Machine-learning estimates, not calculations

1. Cmcm FeAl6 (001) on top of Pmn2_1 Ag3PS4 (010): ML-predicted r²SCAN+rVV10 (remark: this method failed a lab check: work of separation) work of interfacial separation 1.67 J/m2
2. Fm-3m HfN (100) on top of Pa-3 MgSe2 (110): ML-predicted r²SCAN+rVV10 (remark: this method failed a lab check: work of separation) work of interfacial separation 2.11 J/m2
3. P6/mmm TaB2(10-11) on P63/mmc Mg(0001): ML-predicted r²SCAN+rVV10 work of interfacial separation 1.91 J/m2
4. Fm-3m Rh2P(100) on Fm-3m NaCl(110): ML-predicted r²SCAN+rVV10 (remark: this method failed a lab check: work of separation) work of interfacial separation 0.88 J/m2
5. Fd-3m YIr2(110) on Pm-3m ZrIr3(100): ML-predicted r²SCAN+rVV10 work of interfacial separation 4.55 J/m2
6. P21/m HfSe3(101) on Immm Na2PtO2(001): ML-predicted r²SCAN+rVV10 work of interfacial separation 0.46 J/m2
7. P-3m1 TiTe2 (0001) on top of I4/mmm Cs2HgO2 (101): ML-predicted r²SCAN+rVV10 (remark: this method failed a lab check: work of separation) work of interfacial separation 0.23 J/m2
8. F-43m ScAuSn (110) on top of Fddd Ag2SO4 (011): ML-predicted r²SCAN+rVV10 work of interfacial separation 1.74 J/m2
9. P63/mmc PtSn(10-10) on I41/amd TiO2(112): ML-predicted r²SCAN+rVV10 (remark: this method failed a lab check: work of separation) work of interfacial separation 0.53 J/m2
10. Ag(111) on TaB(111) (CrB structure): ML-predicted r²SCAN+rVV10 (remark: this method has passed no lab check, and failed one on pairs that react) work of separation (WoS) 2.52 J/m2
11. Pm-3n W (100) on top of Pna2_1 MgSiN2 (100): ML-predicted r²SCAN+rVV10 (remark: this method failed a lab check: work of separation) work of interfacial separation 2.96 J/m2
12. Fm-3m ZrN (100) on top of Cmcm CaPtO3 (001): ML-predicted r²SCAN+rVV10 (remark: this method failed a lab check: work of separation) work of interfacial separation 2.62 J/m2
13. Pnma ZrGe(010) on Fm-3m Pt(100): ML-predicted r²SCAN+rVV10 work of interfacial separation 4.66 J/m2
14. NiAl(110) on TiO2(101) (rutile structure): ML-predicted r²SCAN+rVV10 (remark: this method failed a lab check: a work of adhesion's change between two substrates) work of separation (WoS) 1.23 J/m2
15. Fm-3m La(111) on I4/mcm RbN3(100): ML-predicted r²SCAN+rVV10 (remark: this method failed a lab check: work of separation) work of interfacial separation 0.81 J/m2
16. R-3 CaSnO3(10-14) on Pm-3m TlBr(110): ML-predicted r²SCAN+rVV10 work of interfacial separation 0.84 J/m2
17. P3221 SiO2(10-11) on P-31m Li2ZrF6(10-10): ML-predicted r²SCAN+rVV10 work of interfacial separation 2.05 J/m2
18. Fm-3m ThP(100) on Pbam PbZrO3(100): ML-predicted r²SCAN+rVV10 (remark: this method failed a lab check: work of separation) work of interfacial separation 1.16 J/m2
19. Ru (0001)–Mo2N (100) interface: ML-predicted r²SCAN+rVV10 (remark: this method has passed no lab check, and failed one on pairs that react) work of separation (WoS) 4.32 J/m2
20. I4_1md NbAs (001) on top of P-3m1 Sm2O2S (0001): ML-predicted r²SCAN+rVV10 (remark: this method failed a lab check: work of separation) work of interfacial separation 2.51 J/m2
21. I-42m Cu2HgSiTe4(001) on I-42m Cu2CdGeTe4(001): ML-predicted r²SCAN+rVV10 work of interfacial separation 0.6 J/m2
22. Pm-3m Ti3InN (111) on top of Pm-3m FeNi3 (111): ML-predicted r²SCAN+rVV10 work of interfacial separation 4.58 J/m2
23. Fm-3m Cu(110) on Fm-3m MgSe(100): ML-predicted r²SCAN+rVV10 (remark: this method failed a lab check: work of separation) work of interfacial separation 1.08 J/m2
24. Rh(001) on Ta-ended TaN(10−12) (tungsten carbide structure): ML-predicted r²SCAN+rVV10 (remark: this method has passed no lab check, and failed one on pairs that react) work of separation (WoS) 5.67 J/m2